Properties predicted by machine learning for known or invented materials (not simulated directly)

* NbCuRuZn (F-43m, #216): ML-r2SCAN E_form -0.12 eV/atom
* DyGeSe3 (R-3, #148), (0001) facet: ML-r2SCAN+rVV10 (remark: 4f levels left out) ionization potential (IP) 6.55 eV
* trigonal La2O3(0001) covered by Ba2CaWO6(101): ML-r2SCAN+rVV10 (remark: this method failed a lab check) interfacial work of separation 0.97 J/m²
* SrCuP2Cl2F12 (P-1, #2): ML-r2SCAN hole effective mass 21.0 m_e
* a-Ta0.65Al0.19W0.09Ti0.07O2.32: ML-r2SCAN (remark: a learned potential made the glass) static dielectric constant ε0 15.1
* Gd16Bi2O27 (C2/m, #12): ML-r2SCANh (remark: without LO-TO splitting) ω_max(Γ) 617 cm-1
* P63/mmc AgAlO2(10-10) on Aea2 Si2CN4(100): ML-r2SCAN+rVV10 (remark: this method failed a lab check) interfacial work of separation 1.17 J/m²
* LiZr(CO3)(PO4) (P1, #1): an ML model of an optimally tuned hybrid with spin-orbit coupling predicted electronic band gap 8.03 eV
* Zr6Ti4Mn5Co15 (P42/ncm), (001) surface: ML-RPBE DFT (RPBE) adsorption energy for N* -2.23 eV
* Sc3Pd4In (Pmma, #51): ML-r2SCAN intraband plasma frequency 4.38 eV
* Cs3SrCa2F9 (Cm, #8): ML-r2SCAN me* 0.50 m_e
* Cs2KYBr6 (P21/c, #14): ML-r2SCAN+rVV10 E_form -2.14 eV/atom
* a-Al0.06As0.1Sb0.14Se0.06S0.64: ML-r2SCAN+D3 (remark: a learned potential made the glass) predicted energy gap excluding band tails 1.65 eV
* tantalum ditelluride (P21/m, #11), Ta–Te antisite pair, charge: 0: ML-r2SCAN energy required to interchange two atoms on nearby lattice sites 4.58 eV
* Fe4Co10Ni5 (P-6, #174): ML-r2SCAN E_form -0.03 eV/atom
* TaVO5 (P21/c, #14), H at the O position, at the allowed chemical potentials that minimize its formation energy: ML-r2SCAN with HSE06 band edges (remark: further charges may be stable) formation energy for EF in the middle of the band gap -0.34 eV